# Values estimated by a neural network

amorphous Ta57Ga25Nb18 oxide / ML-r²SCAN (remark: a learned potential made the glass) / static dielectric constant 16.2
amorphous Hf49B38Si13 oxynitride with 42% N / ML-r²SCAN (remark: a learned potential made the glass) / static dielectric constant 13.7
melt-quenched amorphous Al2O3-SiO2-B2O3-GeO2 (24.7 mol% GeO2, 21.2 mol% Al2O3 and 15.8 mol% B2O3, balance SiO2) / ML-r²SCAN (remark: a learned potential made the glass) / static dielectric constant 5.14
amorphous Sb34Ge6S49Se11 / ML-r²SCAN (remark: a learned potential made the glass) / static dielectric constant 18.3
amorphous silicon tungsten lithium oxide (W/(Si+W+Li) = 0.04, Li/(Si+W+Li) = 0.02) / ML-r²SCAN (remark: a learned potential made the glass) / static dielectric constant 3.97
melt-quenched amorphous Ga24S13Te63 / ML-r²SCAN (remark: a learned potential made the glass) / static dielectric constant 24.2
amorphous In59Sn27Ge14 oxide / ML-r²SCAN (remark: a learned potential made the glass) / static dielectric constant 14.8
melt-quenched amorphous Ga0.52In0.35Zn0.13O1.435 / ML-r²SCAN (remark: a learned potential made the glass) / static dielectric constant 13.4